Estimated by a model fitted to DFT

formula; space group; case; method; remark; result
periclase (MgO); -; 1NN complex of one Sn atom in place of a host Mg atom with the Sn_Mg substitutional defect; surrogate HSE06; shallow levels aren't counted; 0/-1 ionization level above the VBM 6.26 eV
orthorhombic Si2N2O; -; Se at a site normally held by O as a nearest neighbour of Li at a site normally held by Si; ML-predicted HSE06; -; binding energy in the neutral charge state 3.79 eV
SiGe, ordered as zinc blende (the real alloy is random); -; Bi_Ge-C_Si complex; estimated HSE06; -; binding energy (positive if they attract) (Bi_Ge(+1) + C_Si(0) → Bi_Ge–C_Si(+1)) 0.18 eV
monoclinic HfO2; P21/c; N substituting for O next to a missing Hf atom; ML-estimated HSE06; shallow levels aren't counted; (+1/-2) level measured from the valence band maximum 2.68 eV
wurtzite AlN; -; P_N-H_i complex; ML-predicted HSE06; -; complex binding energy, P_N(0) + H_i(+1) → P_N–H_i(+1) 0.6 eV
zinc-blende CdTe; F-43m; Ag_Cd-Cu_i pair; ML-predicted HSE06; -; binding energy (positive if they attract) (Ag_Cd(-1) + Cu_i(+1) → Ag_Cd–Cu_i(0)) 0.47 eV
4H-SiC; -; Pd on the Si site paired with substitutional S on the Si sublattice; ML-HSE06; -; binding energy for E_F pinned at the valence band's top -0.02 eV
rhombohedral LaAlO3; -; Mg on Al's site next to interstitial Cu; estimated HSE06; shallow levels aren't counted; (+2/+1) level measured from the valence band maximum 0.72 eV
sapphire (Al2O3); -; complex of a Hf atom occupying an Al site and a Na_i interstitial; ML-estimated HSE06; -; binding energy (positive if they attract) (Hf_Al(0) + Na_i(+1) → Hf_Al–Na_i(+1)) 0.37 eV
zinc-blende AlAs; -; nearest-neighbour pair of the F_i defect and Mn on the Al sublattice; ML-HSE06; -; binding energy (positive if they attract) (Mn_Al(0) + F_i(-1) → Mn_Al–F_i(-1)) 0.38 eV
hafnon, HfSiO4; -; Al at a Hf site next to a Mn_Si substitution; surrogate HSE06; shallow levels aren't counted; ε(-1/-2) above the valence band maximum 3.44 eV
CaF2; Fm-3m; empty F lattice site as a nearest neighbour of the O-on-F substitution; estimated HSE06; shallow levels aren't counted; -1/-2 level relative to the VBM 9.22 eV
zinc-blende GaP; -; interstitial Si atoms, q = +1; estimated r2SCAN; -; diffusion barrier 1.03 eV
BAs; -; Ca substituting B and migrating via a B vacancy, q = -4, zinc-blende; surrogate r2SCAN; -; migration barrier 3.72 eV
bulk 2H-WSe2; -; Sb on W's site next to interstitial Cl; surrogate HSE06; -; binding energy (Fermi level at the conduction band's bottom) 0.11 eV
monoclinic ZrO2; -; Ag_Zr-Ge_Zr complex; ML-HSE06; -; defect-pair binding energy for Ag_Zr(0) + Ge_Zr(0) → Ag_Zr–Ge_Zr(0) 0.67 eV